Machine-learning estimates, not calculations

With ML-estimated r2SCAN+rVV10, we obtain for the Fm-3m NaI(100)/I4/mmm Ba2PbO4(001) interface an interfacial work of separation of 0.65 J m⁻².
With ML-estimated r2SCAN+rVV10, we obtain for the Nb(110)–α-cristobalite-structured SiO2(101) interface (remark: this method failed a lab check: a work of adhesion's change between two substrates) an interfacial work of separation of 0.7 J m⁻².
With ML-estimated r2SCAN+rVV10, we obtain for the Pt3Sn(111)–PtSi(210) interface (remark: this method has passed no lab check, and failed one on pairs that react) an interfacial work of separation of 2.86 J m⁻².
Calculations on Pm-3m TmMg(100) on I4/mmm Dy2O2Te(102) with ML-estimated r2SCAN+rVV10 (remark: this method failed a lab check: work of separation) yield an interfacial work of separation of 2.02 J m⁻².